Machine-learning estimates, not calculations

ML-r2SCAN+rVV10 gives a film of P4_2/mnm MoO2(100) on F-43m GaAs(110) (remark: this method failed a lab check: work of separation) a work of separation (WoS) of 0.6 J/m^2.
ML-r2SCAN+rVV10 predicts that a film of P4_2/n Zr3Ge(100) on Fd-3m ZrMo2(100) has a work of separation (WoS) of 4.2 J/m^2.
ML-r2SCAN+rVV10 predicts that P4/mmm NbIr(101) on P63/mmc Sm(0001) has a work of separation (WoS) of 3.4 J/m^2.
ML-r2SCAN+rVV10 predicts that the AgMg(110)–rhombohedral trifluoride-type AlF3(10−10) interface (remark: this method failed a lab check: a work of adhesion's change between two substrates) has an interfacial cleavage energy of 1 J/m^2.